Surrogate-model predictions for real and hypothetical materials.

We ran ML-r2SCAN+rVV10 on Ge₆H₉O₈Rb in P2₁, No. 4 and found that its elastic stiffness C44 is 8.0 GPa.
We ran ML-r2SCAN meta-GGA on B₃O₇V in C222₁, No. 20 and found that its predicted smallest valence-to-conduction band separation at the same k-point is 2.10 eV.
We ran ML-r2SCAN+rVV10 on K2TiTeSe2 in C2/m and found that its magnetization M is 0.000 μ_B/atom.
When TiAg2Ir in P4/mmm is calculated with ML-r2SCAN meta-GGA, the spin polarization at E_F is 11 %.
When As₄SiSnSr₂ in C2/c, No. 15 is calculated with ML-r2SCAN+rVV10 and r2SCAN, the strongest IR peak position is 359 1/cm.
When Ni2PtAu3 in P4/mmm is calculated with ML-r2SCAN meta-GGA, the elastic stiffness C13 is 161 GPa.
We ran ML-r2SCAN shifted to the HSE06 gap + spin-orbit coupling on Sr2ClBrF2 in P4mm and found that its refractive index for 589 nm light polarised normal to the c axis is 1.75.
We ran ML-r2SCAN+rVV10 on Cu(001)/fluorite-structured SrF₂(110) (remark: this method failed a lab check) and found that its interfacial work of adhesion (bounded above by 2γ of the metal) is 0.494 J/m2.
We ran ML-r2SCAN meta-GGA on CaGa₂Pt₂Rh₂Sc in P-6m2, No. 187 and found that its unscreened free-carrier plasma energy ħω_p is 4.23 eV.
When BiF₂FeO₂ in P1, No. 1 is calculated with ML-HSE06 hybrid DFT, the below-gap reflectance is 0.122.
We ran ML-r2SCAN+rVV10 on OSnV in Ibam, No. 72 and found that its D(E_F) is 0.342 per eV per atom.
When Cu₂Si₂Sr in I4/mmm, No. 139 is calculated with ML-r2SCAN meta-GGA, the interband contribution to ε_2 at 5 eV is 7.32.